A fitted model's guesses for possibly hypothetical materials.

We ran ML-DFT (r2SCAN) on NiSi in contact with AlSb(001) and found that its γ_int is 1.1 J/m^2. We ran ML-DFT (r2SCAN) on Pd3As2Se4 in No. 61 and found that its Drude plasma frequency is 2.1 eV. When Ge vacancy (V_{Ge}) diffusion in EuGe8 in No. 139 (path: the easiest) is calculated with ML-r2SCAN on a learned potential's paths, the migration energy ΔEm is 0.2 eV. When amorphous Sn54Zn21P15Al10 oxide is calculated with ML-r2SCAN+rVV10 (remark: a learned potential made the glass), the Young modulus is 108 GPa. When interstitial Li in K12Rb4Pr8Se8S15O5 in P2 is calculated with an ML model of the study of a defect (r2SCAN+rVV10, against HSE06's band edges) (remark: further charges may be stable), the energy of formation of the defect with the Fermi energy at the gap centre, in the growth limit that favours it is 0.6 eV. When the (001) surface plane of GeCuSe in No. 52 is calculated with ML-r2SCAN+D4, the E_surf is 0.3 J/m^2. When the In0.1875Al0.3125Ga0.5Sb–AlAs1−xSbx (x = 0.375) heterointerface on In0.25Ga0.75As(001) is calculated with ML-HSE06+SOC (remark: this method failed a lab check), the valence band offset (In0.1875Al0.3125Ga0.5Sb relative to AlAs0.625Sb0.375) is 1.0 eV. We ran ML-hybrid DFT (HSE06) on substitutional Si on the Al site (Si_{Al}) in Al2TiO5 in No. 63 (remark: further charges may be stable) and found that its trap level Et − Ev (1+/0) is 3.9 eV. We ran ML-r2SCAN+rVV10 on Ce2ZrSe5 in No. 62 and found that its K0 is 71 GPa. We ran ML-r2SCAN+rVV10 on a neutral Zn vacancy in Mg15ZnSe8S8 in Fmm2 (Zn-rich) and found that its defect formation enthalpy ΔHf is 4.4 eV. We ran ML-DFT (r2SCAN) on Sc2InN in No. 194 and found that its K0 is 109 GPa. When a neutral O monovacancy (V_{O}) in DyHf4O6 in No. 12 (μ_O at the O-rich limit) is calculated with ML-DFT (r2SCAN), the defect formation enthalpy ΔHf is 6.1 eV.